Estimated by a model fitted to DFT

{"formula": "h-BN", "case": "complex of one Si atom in place of a host N atom and one Mn atom in an interstitial position at nearest-neighbour separation", "xc": "ML-predicted HSE06", "complex binding energy, Si_N(0) + Mn_i(+1) → Si_N–Mn_i(+1) [eV]": 3.08}
{"formula": "beta-Si3N4", "case": "Hf on Si's site next to a vacancy of Si", "xc": "ML-estimated HSE06", "equilibrium binding energy at the valence band's top [eV]": 1.46}